Within ML-r2SCANh, the point defect Va_Se (q = 0) in triclinic LiMo2Na3Se8W4 (No. 2) (Se-rich conditions) is found to have a defect formation energy of 3.49 eV.
Within ML-DFT (r2SCAN), monoclinic F3Mg2O3P (No. 6) is found to have an energy of formation of -3.18 eV per atom.
Within ML-DFT (r2SCAN), orthorhombic CeO5Rh2 (No. 62) is found to have a shear modulus of 80 GPa.
The point defect Te_Ge in orthorhombic GeO4Sn (No. 65) was studied in an ML model of the study of a defect (r2SCAN, against HSE06's band edges) (remark: further charges may be stable), where its defect's formation energy in mid-gap, under the growth that favours it equals 0.11 eV.
orthorhombic Ca2GeN4Sn (No. 31) (temp. 300 K) was studied in ML-DFT (r2SCAN), where its isotopically pure lattice thermal conductivity equals 16.1 W/(m K).
trigonal GeSb4Te7 (10-13) (No. 164) was studied in ML-r2SCAN+D4, where its surface energy equals 0.32 J/m².
Within ML-r2SCAN+rVV10, orthorhombic Cs7Fr7Ni8S16 (No. 63) is found to have a bulk modulus of 21.7 GPa.
a WN contact on SiGe(001) was studied in ML-r2SCAN with HSE06 band edges (remark: this method failed a lab check), where its electron barrier equals 0.61 eV.
Within ML-DFT (r2SCAN), tetragonal Al7GaLa2 (No. 115) is found to have a predicted band gap of 0.00 eV.
amorphous As45Sb4Te51 was studied in ML-r2SCAN+rVV10 (remark: a learned potential made the glass), where its formation energy equals 0.11 eV/atom.
Within ML-DFT (PBEsol), the (01-12) surface of NiIr3B3 (R-3) is found to have a work function of 5.24 eV.
Within ML-r2SCAN+rVV10 with HSE06 band edges, Fe on Te's site in MgHg2CdTe4 (I-42m) (in the growth that favours it most) (remark: further charges may be stable) is found to have a formation energy with Fermi level in mid gap of 2.33 eV.
The point defect Eu_Al in tetragonal Al2CS (No. 115) was studied in ML-r2SCAN with HSE06 band edges (remark: further charges may be stable), where its transition level above valence band (+1/0) equals 0.68 eV.
Within ML-hybrid DFT (HSE06), Na4Li4SnO6 (F222) is found to have an electronic permittivity of 2.78.
Within ML-DFT (r2SCAN), the P impurity in Ni at T = 500 K is found to have a free energy of segregation to grain boundaries of -1.06 eV.
Au(001) bonded to C49-structured TiSi2(001) was studied in ML-r2SCAN+rVV10 (remark: this method failed a lab check), where its work of separation equals 2.77 J/m².
Li on Mg's site in Ba2MgBiSb (Cmc21) was studied in ML-hybrid DFT (HSE06) (remark: further charges may be stable), where its transition level above valence band (0/-1) equals 0.01 eV.
a-(TiO2)0.81(Nb2O5)0.125(Lu2O3)0.065 was studied in ML-r2SCAN+rVV10 (remark: a learned potential made the glass), where its formation energy equals -3.26 eV/atom.
Within ML-DFT (r2SCAN), the (11-1) surface of Ca2AlNbO6 (P21/c) is found to have an ionization potential of 5.61 eV.
Bi(0001) bonded to NaF(110) was studied in ML-r2SCAN+rVV10 with HSE06 band edges, where its electron barrier equals 4.17 eV.
Within ML-DFT (r2SCAN), dilute-limit Pd incorporation in cubic Ca (No. 229) is found to have a heat of solution from its element of -0.79 eV.
melilite-type Ba2CuGe2O7 was studied in ML-hybrid DFT (HSE06), where its electronic permittivity equals 3.08.
SrPt2Zn4 (P42/mnm) was studied in ML-DFT (r2SCAN), where its plasma frequency equals 5.43 eV.
a film of LaBi(100) [Fm-3m] on ZnSiO3(010) [C2/c] was studied in ML-r2SCAN+rVV10 with HSE06 band edges (remark: this method failed a lab check), where its electron barrier equals 1.18 eV.